Predictions of a model fitted to DFT for real and hypothetical materials (not calculations):

ML-DFT (r2SCAN) predicts that NbVCr$_{7}$Mo$_{7}$C$_{12}$ (space group P3m1) has a reflectivity (633 nm) of 56.4 %.
ML-DFT (r2SCAN) gives Y$_{3}$AgAl$_{3}$Si$_{2}$ (space group P-62m) a reflectivity (633 nm) of 54.4 %.
ML-DFT (r2SCAN) predicts that CaMn3Si2 (space group P6/mmm) has a reflectivity (633 nm) of 49.0 %.
ML-DFT (r2SCAN) gives LaMnCo (space group P-6m2) a reflectivity (633 nm) of 58.2 %.
ML-DFT (r2SCAN) gives MgCu$_{2}$Ag (space group P6$_{3}$/mmc) a reflectivity (633 nm) of 88.6 %.
ML-DFT (r2SCAN) gives Sc2Ni3P4 (space group Cmce) a reflectivity (633 nm) of 48.8 %.
ML-DFT (r2SCAN) gives La$_{2}$IrSn$_{4}$ (space group Amm2) a reflectivity (633 nm) of 49.0 %.
ML-DFT (r2SCAN) gives Au3Ag5Ru6 (space group Immm) a reflectivity (633 nm) of 71.8 %.
ML-DFT (r2SCAN) gives CoIr$_{2}$P$_{4}$ (space group C2/m) a reflectivity (633 nm) of 44.5 %.
ML-DFT (r2SCAN) predicts that BaPt$_{2}$Zn$_{9}$ (space group I4$_{1}$/amd) has a reflectivity (633 nm) of 65.3 %.
ML-DFT (r2SCAN) predicts that Nb$_{11}$Zn$_{6}$Ni$_{4}$N$_{6}$ (space group Cm) has a reflectivity (633 nm) of 55.3 %.
ML-DFT (r2SCAN) gives VPt$_{3}$Ga$_{4}$ (space group I4/mmm) a reflectivity (633 nm) of 53.2 %.
ML-DFT (r2SCAN) predicts that Ti$_{5}$Ga (space group Cmmm) has a reflectivity (633 nm) of 55.2 %.
ML-DFT (r2SCAN) predicts that RhPt$_{12}$In$_{3}$ (space group P4/mmm) has a reflectivity (633 nm) of 67.2 %.
ML-DFT (r2SCAN) predicts that Rh6Ga5As (space group C2/m) has a reflectivity (633 nm) of 49.6 %.
ML-DFT (r2SCAN) gives Al$_{16}$Fe$_{8}$Ag$_{3}$Pd$_{4}$Au$_{2}$ (space group Cmce) a reflectivity (633 nm) of 53.5 %.